Estimates, from a fitted model

For each compound: ML-estimated elastic constant C13 [GPa]; ML-estimated fusion temperature [K]; ML-estimated thermal conductivity κ [W/(m K)]; ML-estimated bulk modulus [GPa]
MgGa3AgSe4S2 = 35.9, 1226, 0.94, 50
S0.95Se0.05 = 10.3, 359, 1.52, 10
ZrBe2O4 = 107, 2188, 7.2, 190
Mg0.9Mn0.1O2H2 = 12.2, 939, 7.8, 44
Ba4BrF19Zr3 = 33.9, 1116, 1.44, 47
Ti4As3 = 75, 1978, 4.83, 130
Cu(KO)2 = 24.7, 1146, 2.49, 44
K6PbS5 = 12.8, 1010, 0.89, 20
Ge0.84Si0.16O2 = 41.4, 1328, 6.4, 60
Zn0.15Mg0.85CO3 = 61, 1236, 4.38, 110
Lu4Ga3Fe2As3S20 = 33.1, 1231, 1.29, 47
Nb3Ge2 = 111, 2373, 14.4, 180
CO0.3S0.7 = 4.31, 384, 3.01, 7.4
Ba5P3O12F = 52, 1941, 1.71, 74
RbAu3 = 32.5, 1099, 26.5, 49
Nd3Ta3Ge2Se14 = 22.1, 1386, 0.69, 47
Li6Mo0.05O6Te0.95 = 43.9, 1402, 3.43, 80
Co0.784Mn0.196Mg0.01Ca0.01CO3 = 77, 1209, 3.71, 120
Li3Ga4N5 = 68, 1692, 16.9, 130
FeN0.97O0.03 = 133, 1709, 28.8, 190
YB2Ru2C = 150, 2112, 20.9, 220
Zr3SiO8 = 124, 2207, 5.0, 220
BP3 = 33.6, 1193, 21.0, 80